Properties predicted by machine learning for known or invented materials (not calculations).

Compound	Symmetry	Case	Method	Lattice thermal diffusivity [mm²/s]
KRb3Sm4S8	Ibam, orthorhombic	at 300 K	ML-r²SCAN+rVV10	1.56
Sc$_{2}$AlMoO$_{6}$F$_{3}$	Ima2	300 K	ML-DFT-r2SCAN	1.31
Bi4TiO8	C2/m	at 300 K	ML-DFT-r2SCAN	0.64
titanium(III) oxyfluoride	C2/m	300 K	ML-DFT-r2SCAN	3.74
Sr$_{2}$BiSc$_{3}$O$_{8}$	R3m	300 K	ML-DFT-r2SCAN	1.61
Mg$_{2}$Ti$_{3}$Zn$_{2}$SiO$_{12}$	P2$_{1}$	300 K	ML-r²SCAN+U	1.54
pyrochlore Hg$_{2}$Ta$_{2}$O$_{7}$	-	300 K	ML-DFT-r2SCAN	0.78
Ca$_{3}$CuTiO$_{6}$	R-3c	300 K	ML-DFT-r2SCAN	0.97
HfMn$_{3}$Cr$_{4}$Sb$_{4}$O$_{24}$	C2/c	300 K	ML-r²SCAN+U	3.43
CsCrNb$_{2}$O$_{7}$	P2/c	300 K	ML-r²SCAN+U	1.93
CaCdS$_{2}$	P3m1	300 K	ML-r²SCAN+rVV10	3.50
Na$_{3}$WO$_{3}$I$_{3}$	R3	300 K	ML-DFT-r2SCAN	0.49
Mg$_{2}$Ti$_{3}$O$_{8}$	C2/m	300 K	ML-DFT-r2SCAN	1.80
NaHoO$_{2}$	I4$_{1}$/amd	300 K	ML-DFT-r2SCAN	3.21
AgBiSc$_{4}$S$_{8}$	R3m	300 K	ML-DFT-r2SCAN	1.33
Ba2GdPuO6	Fm-3m	at 300 K	ML-r²SCAN+U	1.15